Surrogate-model predictions

{"formula": "AlN", "case": "complex formed by Nb incorporated on the Al sublattice and Zr incorporated on the Al sublattice", "xc": "surrogate DFT-HSE06", "remark": "shallow levels aren't counted", "transition level above valence band (+2/+1) [eV]": 3.06}
{"formula": "GaN", "case": "complex formed by Ge incorporated on the Ga sublattice and Zn incorporated on the Ga sublattice", "xc": "ML-predicted DFT-HSE06", "binding energy (positive if they attract) (Ge_Ga(+1) + Zn_Ga(-1) → Ge_Ga–Zn_Ga(0)) [eV]": 0.52}
{"formula": "HfSiO4", "sg": "I4_1/amd", "case": "Ge hopping between interstitial positions, zircon-type, charge state -2", "xc": "estimated DFT-r2SCAN", "migration barrier [eV]": 0.81}
{"formula": "monoclinic HfO2", "sg": "P2_1/c", "case": "complex formed by As incorporated on the O sublattice and Mg incorporated on the Hf sublattice", "xc": "ML-predicted DFT-HSE06", "binding energy (positive if they attract) (As_O(+1) + Mg_Hf(-2) → As_O–Mg_Hf(-1)) [eV]": 1.43}